formula, functional, remark, work of separation [J/m²]
Ca(001) on N-ended TaN(0001) (tungsten carbide structure), ML-r²SCAN+rVV10, this method failed a lab check, 3.61